the interface of GaSb with MgSe0.75Te0.25, strained to InP (001) was studied in ML-HSE06 with spin–orbit coupling (remark: this method failed a lab check), where its hole barrier from the first layer into the second equals 2.03 eV.

Within ML-DFT (r2SCAN), NiBi2P3 (Imm2) (remark: without LO-TO splitting) is found to have a top optical phonon of 377 cm⁻¹.